Estimates for ideal, clean interfaces

Mg3Nb6O11 (11-20)/PbSe (110) interface by ML-estimated r2SCAN+rVV10 => ideal work of separation 1.27 J m-2
YAg (110)/MgH2 (100) interface by ML-estimated r2SCAN+rVV10 (remark: this method failed a lab check: work of separation) => ideal work of separation 1.31 J m-2
Nb (110)/Pt2Si (112) interface by ML-estimated r2SCAN+rVV10 => ideal work of separation 4.19 J m-2
F-43m GaP(110) on Fddd Sc2S3(001) by ML-estimated r2SCAN+rVV10 => ideal work of separation 1.2 J m-2
CuAu (101)/Al2O3 (01−12) (corundum structure) interface by ML-estimated r2SCAN+rVV10 (remark: this method failed a lab check: a work of adhesion's change between two substrates) => ideal work of separation 0.93 J m-2
CuAl2 (101)/Sr2NBr (10-11) interface by ML-estimated r2SCAN+rVV10 (remark: this method failed a lab check: work of separation) => ideal work of separation 0.56 J m-2
In (101)/TiSe (10-10) interface by ML-estimated r2SCAN+rVV10 => ideal work of separation 0.79 J m-2
ZrSiSe (001)/WC (10-10) interface by ML-estimated r2SCAN+rVV10 => ideal work of separation 0.42 J m-2
Pnma Ca2SiO4(010) on Cmcm NaAlF4(010) by ML-estimated r2SCAN+rVV10 => ideal work of separation 0.72 J m-2
Ag (100)/WS2 (0001) interface by ML-estimated r2SCAN+rVV10 (remark: this method failed a lab check: work of separation) => ideal work of separation 0.76 J m-2
ZrTe (10-10)/Ir2Si (100) interface by ML-estimated r2SCAN+rVV10 => ideal work of separation 2 J m-2
Nb3Te (111)/body-centered cubic W (110) interface by ML-estimated r2SCAN+rVV10 => ideal work of separation 4.25 J m-2
NiAs (10-11)/Ni3Si (110) interface by ML-estimated r2SCAN+rVV10 => ideal work of separation 3.69 J m-2
Hf3AlN (001)/MoN (11-20) interface by ML-estimated r2SCAN+rVV10 => ideal work of separation 4.1 J m-2
MnAs (10-10)/YbSi2 (11-21) interface by ML-estimated r2SCAN+rVV10 => ideal work of separation 1.77 J m-2
Y2C (0001)/Cu3Ge (001) interface by ML-estimated r2SCAN+rVV10 => ideal work of separation 2.76 J m-2